{"formula": "LuSi on AlGaN2(000-1)", "xc": "ML-r²SCAN", "interface energy E_int [J m⁻²]": 0.2}
{"formula": "amorphous Si28.6Sr9.5Zr3.3O29.3N29.3", "xc": "ML-r2SCAN with HSE06's shift", "remark": "a learned potential made the glass; this method failed a lab check", "estimated Tauc optical gap [eV]": 4.0}
{"formula": "Br2 Ca6 I1 N3", "sg": "P-3m1", "xc": "ML-r²SCAN", "hole effective mass [m_0]": 6}
{"formula": "Na1 P1 Sn1", "sg": "P-3m1", "xc": "ML-r²SCAN", "estimated band gap [eV]": 0.6}
{"formula": "TiAl2/Ga2AsP(110) Schottky contact", "xc": "ML-r2SCAN with HSE06 band edges", "remark": "this method failed a lab check", "n-type Schottky barrier [eV]": 0.8}
{"formula": "Fr2Pd3S4", "sg": "Fmmm", "xc": "ML-r2SCAN, without spin-orbit coupling, over all directions", "electron band mass [m_0]": 1.3}
{"formula": "MoTc on amorphous Al2O3", "xc": "ML-r²SCAN", "remark": "a learned potential made the glass; this method failed a lab check", "effective workfunction Φ_eff [eV]": 4.1}
{"formula": "CdCN2(01-12) with a SrV2O6(001) overlayer", "xc": "ML-r2SCAN+rVV10 with HSE06 band edges", "valence band offset (SrV2O6 relative to CdCN2) [eV]": -2.2}
{"formula": "Cl8 Co1 Na5", "sg": "Cmmm", "xc": "ML-r2SCAN+U", "hole effective mass [m_0]": 8}
{"formula": "Mg2CoGa8", "sg": "P4/mmm", "xc": "ML-r²SCAN", "ħω_p [eV]": 6.2}
{"formula": "CaZrO3–SrHfO3 heterointerface, coherently strained to (001)-oriented Ba0.5Pb0.5Hf0.5Ti0.5O3", "xc": "an ML model of a dielectric-dependent hybrid+SOC", "remark": "this method failed a lab check", "valence band offset (CaZrO3 relative to SrHfO3) [eV]": 0.1}
{"formula": "RbTlAgTeCl", "sg": "Cmc21", "xc": "ML-DD-RSH-CAM with spin-orbit coupling", "estimated band gap [eV]": 1.8}
{"formula": "calcium hexaboride-type YB6(111) covered by Ru(0001)", "xc": "ML-r2SCAN+rVV10", "remark": "this method failed a lab check", "reversible work per unit area to separate the interface into two free surfaces [J m⁻²]": 3.4}
{"formula": "Ga1 Sm2 Sn1", "sg": "P21/m", "xc": "ML-r²SCAN", "ΔEf [eV/atom]": -0.8}
{"formula": "Am1 Ba2 I6 Pt1", "sg": "I4/m", "case": "(100) slab", "xc": "ML-r²SCAN", "surface energy γ [J m⁻²]": 0.1}
{"formula": "Bi6 I14 Se1 Te1", "sg": "R3m", "case": "(0001) slab", "xc": "ML-r2SCAN+rVV10", "IP [eV]": 6.3}
{"formula": "SnRh2Pt4AuAl4", "sg": "I4/mmm", "xc": "ML-r²SCAN", "G [GPa]": 64}
{"formula": "As4 Ba3", "sg": "Fdd2", "case": "Ge_As defect", "xc": "ML-DD-RSH-CAM", "remark": "further charges may be stable", "ε(-/0) − Ev [eV]": 0.7}
{"formula": "amorphous Si20.7Al12Hf3.6O58N5.7", "xc": "ML-r2SCAN+rVV10", "remark": "a learned potential made the glass", "per-atom formation energy [eV/atom]": -2.9}
{"formula": "Bi1 Ga5 Rh4", "sg": "R-3m", "xc": "ML-r²SCAN", "bulk modulus B0 [GPa]": 128}
{"formula": "C7H14F2Ti4O2Zn", "sg": "P-1", "xc": "ML-r2SCAN+rVV10", "electron band mass [m_0]": 14}
{"formula": "Te4 Zn3", "sg": "C2/c", "xc": "ML-HSE", "high-frequency dielectric constant": 8}
{"formula": "MgIn4", "sg": "P4/mmm", "case": "(001) surface", "xc": "ML-r²SCAN", "WF [eV]": 4.0}
{"formula": "1L-WS2 supported on TiN(100)", "xc": "ML-r2SCAN+rVV10 with HSE06 band edges", "remark": "this method failed a lab check", "n-type Schottky barrier [eV]": 0.1}